Neural-network predictions for real and hypothetical materials.

Ba$_{2}$HfReN$_{5}$ (#14), temperature: 300 K by ML-r2SCAN => isotopically pure κ$_{ph}$ 1.94 W/mK
MgAl4O7 (C2/c), at 300 K by ML-r2SCAN => isotopically pure κ$_{ph}$ 9.7 W/mK
Cu$_{3}$(PO$_{4}$)$_{2}$ (#2), temperature: 300 K by ML-r2SCAN => isotopically pure κ$_{ph}$ 5.8 W/mK
Li$_{2}$HfSi$_{2}$O$_{7}$ (#2), temperature: 300 K by ML-r2SCAN => isotopically pure κ$_{ph}$ 3.9 W/mK
TlCu$_{5}$O$_{3}$ (#164), temperature: 300 K by ML-r2SCAN+U => isotopically pure κ$_{ph}$ 1.03 W/mK
Ce2W3O12 (C2/c), at 300 K by ML-r2SCAN+U => isotopically pure κ$_{ph}$ 1.64 W/mK
TlInTeS (Cc), at 300 K by ML-r2SCAN+rVV10 => isotopically pure κ$_{ph}$ 0.49 W/mK
CsBa$_{3}$MgAsP$_{14}$ (#122), temperature: 300 by ML-r2SCAN+rVV10 => directionally averaged lattice thermal conductivity κ$_{l}$ at 300 K for a monoisotopic composition (Peierls–Boltzmann equation, r2SCAN) 0.56 W/mK
Cs$_{2}$GeSbSe$_{3}$S$_{6}$ (#19) by ML-r2SCAN => directionally averaged lattice thermal conductivity κ$_{l}$ at 300 K for a monoisotopic composition (Peierls–Boltzmann equation, r2SCAN) 0.306 W/mK
MgB$_{16}$N$_{16}$ (#156), temperature: 300 by ML-r2SCAN => directionally averaged lattice thermal conductivity κ$_{l}$ at 300 K for a monoisotopic composition (Peierls–Boltzmann equation, r2SCAN) 126 W/mK
Ba$_{2}$SmSbO$_{6}$ (#14), temperature: 300 K by ML-r2SCAN => isotopically pure κ$_{ph}$ 1.93 W/mK
TlGdSiSe$_{4}$ (#4) by ML-r2SCAN+rVV10 => directionally averaged lattice thermal conductivity κ$_{l}$ at 300 K for a monoisotopic composition (Peierls–Boltzmann equation, r2SCAN) 0.56 W/mK